Machine-learning estimates, not calculations

- Fm-3m ZrO2(110) on Cc Cu2GeS3(010): surrogate r²SCAN+rVV10 ideal work of separation (W_sep) 1.49 J m-2
- tetragonal IrO2(110)/tetragonal PrSF(001): surrogate r²SCAN+rVV10 (remark: this method failed a lab check: work of separation) ideal work of separation (W_sep) 1.65 J m-2